Sr3CaTe4 [C2/m] by ML-r²SCAN+rVV10 -> electron effective mass 0.37 electron masses
Zn16Al13 [I-43m], (110) surface by ML-r²SCAN -> work function 4.23 eV
NH$_4$MnRh$_3$O$_6$ [R3, No. 146] by ML-r²SCAN -> electron effective mass 2.8 electron masses
a-Ge$_{28}$As$_{15}$Te$_{15}$S$_{42}$ (at.%) by ML-r²SCAN (remark: a learned potential made the glass) -> static dielectric constant 11.1